Estimates from a network trained on simulations for materials that may not exist

formula	symmetry	case	functional	surface energy γ [J/m^2]
Ta3PdMn2C	Fd-3m, no. 227	(111) facet	ML-r2SCAN	2.52
FeCoSb2	P-3m1, no. 164	(01-14) facet	ML-r2SCAN	1.04
CaF2·2H2O	I-4m2, no. 119	(100) facet	ML-r²SCAN+rVV10	0.45
AgCd2GaSe4	P2, no. 3	(101) facet	ML-r2SCAN	0.33
PdAuSe2	P-3m1, no. 164	(11-20) facet	ML-r2SCAN	0.42
HfMgIn	Imma, no. 74	(101) facet	ML-r2SCAN	1.26
YIr2Si2	Pnma, no. 62	(112) facet	ML-r2SCAN	1.78
Ca2CuO2Cl	R-3m, no. 166	(10-17) facet	ML-r²SCAN+rVV10	0.78
Ac5Zn4	I4/m, no. 87	(210) facet	ML-r2SCAN	0.77
Zn5In6Bi4Te20	F-43m, no. 216	(110) facet	ML-r²SCAN+rVV10	0.37
SrGe3Se4	Pm, no. 6	(110) facet	ML-r2SCAN	0.32
Bi3ScSe6	P21/m, no. 11	(001) facet	ML-r2SCAN	0.23